Estimates for ideal, clean interfaces

the monoclinic Nb$_{2}$Se(001)/orthorhombic NiGe(011) interface was studied in ML-estimated r²SCAN+rVV10, where its W$_{sep}$ equals 1.32 J/m^2.
the trigonal Ni$_{2}$In$_{3}$(01$\bar{1}$1)/marcasite-type NiSb$_{2}$(101) interface was studied in ML-estimated r²SCAN+rVV10, where its W$_{sep}$ equals 1.64 J/m^2.
Within ML-estimated r²SCAN+rVV10, the tetragonal TiAl$_{3}$(112)/B2 PrMg(110) interface is found to have a W$_{sep}$ of 2.15 J/m^2.
Within ML-estimated r²SCAN+rVV10, the C15 YPt$_{2}$(111)/cubic SiC$_{2}$N$_{4}$(111) interface (remark: this method failed a lab check: work of separation) is found to have a W$_{sep}$ of 1.91 J/m^2.
Within ML-estimated r²SCAN+rVV10, a film of Cu(001) on NbSi$_{2}$(0001) (remark: this method has passed no lab check, and failed one on pairs that react) is found to have a W$_{sep}$ of 3.57 J/m^2.
Within ML-estimated r²SCAN+rVV10, the bcc Mo(100)/cubic HoTl(111) interface is found to have a W$_{sep}$ of 3.23 J/m^2.
the hexagonal Ru(10$\bar{1}$0)/monoclinic Nb$_{2}$O$_{5}$(100) interface was studied in ML-estimated r²SCAN+rVV10 (remark: this method failed a lab check: work of separation), where its W$_{sep}$ equals 1.69 J/m^2.
Within ML-estimated r²SCAN+rVV10, the monoclinic Ni$_{3}$Sn$_{4}$(100)/cubic LaRu$_{2}$(100) interface is found to have a W$_{sep}$ of 2.99 J/m^2.
Pnma PtSi(101) on Pm-3m RuAl(111) was studied in ML-estimated r²SCAN+rVV10, where its W$_{sep}$ equals 3.92 J/m^2.
the orthorhombic BaZnF$_{4}$(010)/tetragonal AlInAs$_{2}$(100) [zincblende (110)] interface was studied in ML-estimated r²SCAN+rVV10, where its W$_{sep}$ equals 0.94 J/m^2.
P4/nmm Ta2Se(001) on P63/mmc Zr2InN(0001) was studied in ML-estimated r²SCAN+rVV10, where its W$_{sep}$ equals 1.97 J/m^2.
Within ML-estimated r²SCAN+rVV10, the skutterudite CoSb$_{3}$(110)/cubic InAs(110) interface is found to have a W$_{sep}$ of 1.23 J/m^2.
Within ML-estimated r²SCAN+rVV10, the cubic La(100)/orthorhombic FeAl$_{6}$(001) interface is found to have a W$_{sep}$ of 2.52 J/m^2.
Within ML-estimated r²SCAN+rVV10, the half-Heusler YPtSb(110)/trigonal SiO$_{2}$(10$\bar{1}$1) interface is found to have a W$_{sep}$ of 2.39 J/m^2.
Within ML-estimated r²SCAN+rVV10, the cubic Pd$_{13}$Te$_{3}$(100)/cubic TiW(100) [bcc (100)] interface is found to have a W$_{sep}$ of 5.25 J/m^2.
Within ML-estimated r²SCAN+rVV10, a film of Al(111) on Ni$_{2}$B(101) (remark: this method has passed no lab check, and failed one on pairs that react) is found to have a W$_{sep}$ of 4.07 J/m^2.